Machine-learning estimates, not calculations

- P63/mmc Ti3AlC2(0001) on R-3c Al2O3(0001): surrogate r2SCAN+rVV10 (remark: this method failed a lab check: work of separation) work of separation 2.1 J m⁻²
- Pnma SrNbO3(010) on P4/mmm BaNb4O6(100): surrogate r2SCAN+rVV10 work of separation 3.98 J m⁻²
- Li3TaO4(001) with a CuS2(100) overlayer: surrogate r2SCAN+rVV10 (remark: this method failed a lab check: work of separation) work of separation 0.56 J m⁻²
- Dy2O2Te(103) with a BaAgP(0001) overlayer: surrogate r2SCAN+rVV10 work of separation 0.58 J m⁻²
- CaF2(111) with a ScTaO4(110) overlayer: surrogate r2SCAN+rVV10 work of separation 0.92 J m⁻²
- Pnma Cr3C(010) on P-3m1 Er2O2Se(0001): surrogate r2SCAN+rVV10 (remark: this method failed a lab check: work of separation) work of separation 2.59 J m⁻²
- Sc(0001)/Ca-terminated CaTiO3(010) interface: surrogate r2SCAN+rVV10 (remark: this method failed a lab check: a work of adhesion's change between two substrates) work of separation 1.77 J m⁻²
- Ti2GaC(0001) with a ZrTe5(010) overlayer: surrogate r2SCAN+rVV10 work of separation 2.41 J m⁻²
- La2Pd2O5(110) with a LaGa2(0001) overlayer: surrogate r2SCAN+rVV10 (remark: this method failed a lab check: work of separation) work of separation 3.4 J m⁻²
- Y2Si2O7(010) with a Ni(100) overlayer: surrogate r2SCAN+rVV10 (remark: this method failed a lab check: work of separation) work of separation 0.92 J m⁻²
- LiOH(001) with a Cr2O3(0001) overlayer: surrogate r2SCAN+rVV10 work of separation 0.97 J m⁻²
- P63/mmc Ta2GaC(0001) on P4mm BaTiO3(110): surrogate r2SCAN+rVV10 (remark: this method failed a lab check: work of separation) work of separation 2.25 J m⁻²
- Ti(0001) on CeO2(111) (fluorite structure): surrogate r2SCAN+rVV10 (remark: this method failed a lab check: a work of adhesion's change between two substrates) work of separation 3.89 J m⁻²
- Al(110) with a ScB2(0001) overlayer: surrogate r2SCAN+rVV10 work of separation 3.57 J m⁻²
- rhombohedral LaAlO3(0001) with a Pt3Si(110) overlayer: surrogate r2SCAN+rVV10 (remark: this method failed a lab check: work of separation) work of separation 1.46 J m⁻²
- Ni3P(110) with an Au(111) overlayer: surrogate r2SCAN+rVV10 work of separation 2.16 J m⁻²
- Pm-3m CuAu3(100) on Fm-3m Rh(100): surrogate r2SCAN+rVV10 work of separation 3.71 J m⁻²
- P63/mmc Na3P(10-10) on Fm-3m Na2O(111): surrogate r2SCAN+rVV10 work of separation 0.36 J m⁻²
- Pm-3m TmTl(111) on P-31c Ti3O(0001): surrogate r2SCAN+rVV10 work of separation 3 J m⁻²
- CdF2(110) with a NbRh3(100) overlayer: surrogate r2SCAN+rVV10 (remark: this method failed a lab check: work of separation) work of separation 2.14 J m⁻²
- Pm-3n Mo3Ge(100) on I4/mmm VNi3(001): surrogate r2SCAN+rVV10 work of separation 4.97 J m⁻²
- R-3m RbTmO2(0001) on Fm-3m Rb2PtCl6(111): surrogate r2SCAN+rVV10 work of separation 0.48 J m⁻²
- Y2C3(100) with a ZrN(100) overlayer: surrogate r2SCAN+rVV10 work of separation 1.65 J m⁻²
- P42/mnm MoO2(101) on Pm-3m HoHg(110): surrogate r2SCAN+rVV10 work of separation 2.97 J m⁻²
- HfS2(0001) with an In(001) overlayer: surrogate r2SCAN+rVV10 (remark: this method failed a lab check: work of separation) work of separation 0.45 J m⁻²
- TiN(100) with a TaSb2(20-1) overlayer: surrogate r2SCAN+rVV10 work of separation 1.23 J m⁻²
- InF3(01-12) with a Pd4Se(100) overlayer: surrogate r2SCAN+rVV10 (remark: this method failed a lab check: work of separation) work of separation 0.99 J m⁻²
- TiTe2(0001) with a Mo5Ge3(110) overlayer: surrogate r2SCAN+rVV10 work of separation 1.22 J m⁻²
- Fm-3m CaSe(100) on Pna21 BiInO3(110): surrogate r2SCAN+rVV10 work of separation 0.73 J m⁻²
- Ti2AlN(10-10) with a Pt2Ge3(100) overlayer: surrogate r2SCAN+rVV10 work of separation 2.31 J m⁻²
- TiO2(101) (I4_1/amd) with a Hf3Si2(110) overlayer: surrogate r2SCAN+rVV10 (remark: this method failed a lab check: work of separation) work of separation 3.39 J m⁻²
- R-3m PdCoO2(0001) on R-3c CaCO3(10-11): surrogate r2SCAN+rVV10 (remark: this method failed a lab check: work of separation) work of separation 1.1 J m⁻²